{"formula": "O3BiSb", "sg": "P21/c, No. 14", "xc": "ML-r2SCAN+rVV10", "hole effective mass [mₑ]": 1.82}
{"formula": "Y2GeBr2", "sg": "R-3m, No. 166", "xc": "ML-r2SCAN+rVV10", "hole effective mass [mₑ]": 1.05}